Machine-learning estimates, not calculations

surrogate HSE06 run on bixbyite In2O3, extra Cr atom between lattice sites next to an interstitial F atom (remark: shallow levels aren't counted) finished: ε(+2/+1) referenced to the valence band edge = 1.69 eV
ML-estimated HSE06 run on wurtzite AlN, one Cd atom in place of a host Al atom next to the Ca_Al substitutional defect (remark: shallow levels aren't counted) finished: ε(0/-1) referenced to the valence band edge = 0.93 eV
estimated HSE06 run on wurtzite ZnO (P63mc), Be atom occupying a Zn site beside a Be_Zn substitution (remark: shallow levels aren't counted) finished: transition level above valence band (+1/0) = 0.39 eV
ML-estimated HSE06 run on Hf0.5Zr0.5O2 in hafnia's polar orthorhombic form, with Hf and Zr in alternate (001) planes, N on O's site next to a vacancy of Hf (remark: shallow levels aren't counted) finished: position of the -1/-2 level above the VBM = 2.91 eV
estimated HSE06 run on alpha-quartz SiO2 (P3221), interstitial O and a single Na atom replacing Si on neighbouring sites (remark: shallow levels aren't counted) finished: transition level above valence band (+2/+1) = 0.82 eV
estimated HSE06 run on rhombohedral LaAlO3, nearest-neighbor pair of zirconium replacing an aluminum atom and magnesium in place of one aluminum atom (remark: shallow levels aren't counted) finished: transition level above valence band (+1/0) = 0.2 eV
ML-estimated HSE06 run on ceria (CeO2) (Fm-3m), nearest-neighbour configuration of the Cr interstitial and the Cr_i defect (remark: shallow levels aren't counted) finished: +6/+5 level relative to the VBM = 1.49 eV
estimated HSE06 run on monoclinic HfO2, Si on the Hf sublattice next to Li at an interstitial site (remark: shallow levels aren't counted) finished: 0/-1 level relative to the VBM = 4.63 eV
surrogate HSE06 run on wurtzite GaN, K-on-Ga substitution next to an extra N atom between lattice sites (remark: shallow levels aren't counted) finished: position of the +3/+2 level above the VBM = 0.11 eV
ML-estimated HSE06 run on monoclinic ZrO2 (P21/c), Cu interstitial paired with the Al-on-Zr substitution at nearest-neighbour distance (remark: shallow levels aren't counted) finished: position of the +2/+1 level above the VBM = 0.77 eV
ML-predicted HSE06 run on diamond, Mg_C-N_i pair (remark: shallow levels aren't counted) finished: +2/+1 level, VBM-referenced = 0.49 eV
ML-estimated HSE06 hybrid DFT run on diamond cubic Si, pair made of substitutional tellurium and a vanadium interstitial defect (remark: shallow levels aren't counted) finished: transition level above valence band (+1/0) = 1.05 eV
ML-predicted HSE06 run on 4H-SiC, indium on the carbon site beside barium on the silicon site (remark: shallow levels aren't counted) finished: +1/0 ionization level above the VBM = 1.27 eV
ML-estimated HSE06 run on α-Al2O3, nearest-neighbour configuration of the Nb-on-Al substitution and one N atom in place of a host O atom (remark: shallow levels aren't counted) finished: transition level above valence band (+3/+2) = 0.6 eV
estimated HSE06 run on HfSiO4 (I41/amd), nearest-neighbor pair of a Sn_Si substitution and beryllium on the hafnium site (remark: shallow levels aren't counted) finished: transition level above valence band (-1/-2) = 1.54 eV
ML-HSE06 run on zinc-blende CdTe (F-43m), single As atom replacing Te directly beside Br at a site normally held by Te (remark: shallow levels aren't counted) finished: transition level for +2/0 relative to the VBM = 0.02 eV